Output of a DFT surrogate for known or invented materials (not calculations):

BaMnF6 (R-3), (11-20) surface
functional: ML-r²SCAN+rVV10
ionization potential: 9.24 eV

K2SrTi10O22 (Cm)
functional: ML-r²SCAN+rVV10
effective mass of electrons: 5.9 m_0